Surrogate-model predictions

Compound	Symmetry	Case	Theory	Remark	Result
baddeleyite-type hafnium oxide	-	H–Fe complex (H$_{i}$–Fe$_{i}$)	estimated DFT-HSE06	shallow levels aren't counted	donor level (0/+) above E$_{v}$ 3.95 eV
zincite (zinc oxide)	-	Ta–Si complex (Ta$_{Zn}$–Si$_{O}$)	ML-predicted DFT-HSE06	shallow levels aren't counted	double donor level (+/2+) above E$_{v}$ 2.08 eV
alpha-quartz silica	-	Cr–Cd complex (Cr$_{i}$–Cd$_{Si}$)	estimated DFT-HSE06	shallow levels aren't counted	double acceptor level (2-/-) above E$_{v}$ 7.04 eV
4H-SiC	P63mc	vacancy of C next to interstitial F	ML-estimated DFT-HSE06	shallow levels aren't counted	double donor level (+/2+) above E$_{v}$ 0.5 eV
wurtzite gallium nitride	P6$_{3}$mc, hexagonal	K–O complex (K$_{i}$–O$_{N}$)	surrogate DFT-HSE06	shallow levels aren't counted	transition level (0/2+) above E$_{v}$ 3.04 eV
baddeleyite (zirconia)	-	Ga–F complex (Ga$_{O}$–F$_{O}$)	ML-DFT-HSE06	shallow levels aren't counted	donor level (0/+) above E$_{v}$ 2.97 eV
θ-alumina	C2/m, monoclinic	Co–Mg complex (Co$_{i}$–Mg$_{Al}$)	surrogate DFT-HSE06	shallow levels aren't counted	acceptor level (-/0) above E$_{v}$ 6.01 eV
β-silicon nitride	-	vacancy–Nb complex (V$_{Si}$–Nb$_{Si}$)	ML-estimated DFT-HSE06	shallow levels aren't counted	triple acceptor level (3-/2-) above E$_{v}$ 3.13 eV
rutile SnO2	P42/mnm	interstitial Co next to interstitial Li	ML-predicted DFT-HSE06	shallow levels aren't counted	triple donor level (2+/3+) above E$_{v}$ 1.67 eV
wurtzite aluminum nitride	-	Li–Ta complex (Li$_{i}$–Ta$_{Al}$)	ML-DFT-HSE06	shallow levels aren't counted	acceptor level (-/0) above E$_{v}$ 4.79 eV
β-Ga2O3	C2/m	Sr on Ga's site next to Te on O's site	ML-DFT-HSE06	shallow levels aren't counted	transition level (3+/4+) above E$_{v}$ 0.7 eV
HfZrO$_{4}$ (HZO)	Pc, monoclinic	vacancy–W complex (V$_{Zr}$–W$_{Hf}$), ordered alloy structure	ML-DFT-HSE06	shallow levels aren't counted	transition level (4-/3-) above E$_{v}$ 4.31 eV
ZB gallium arsenide	-	Zn–K complex (Zn$_{Ga}$–K$_{Ga}$)	estimated DFT-HSE06	shallow levels aren't counted	double acceptor level (2-/-) above E$_{v}$ 0.72 eV